Calculated results with some random noise added

Crystal	Case	Method	Remark	Result
monoclinic HfO2	Li in an interstitial position neighboring the Hf vacancy (Li(i)–V(Hf))	approximate HSE06 hybrid DFT	the host may rearrange around v_Hf–Li_i(+1); the host may rearrange around v_Hf(0)	binding energy Eb (V(Hf)× + Li(i)• -> (V(Hf)–Li(i))•, positive means attraction) 2.58 eV
3C-CSi	Br(i) diffusion, +1 charge state	approximate HSE06 hybrid DFT	r2SCAN's barrier changed by -0.31 eV from the smaller supercell to the larger, so it may not be converged in the cell's size; In r2SCAN a form with the displaced host atom further from the guest, or the host further rearranged, lies up to 0.4 eV below the lowest compact form	migration energy (Em) for three-dimensional transport 1.33 eV